MnInFeF6 [No. 2] by ML-r2SCAN+U (remark: without LO-TO splitting) -> highest zone-center phonon frequency 462 cm-1
SnGdTiCuO6 [No. 4] by ML-r2SCAN+U (remark: without LO-TO splitting) -> highest zone-center phonon frequency 733 cm-1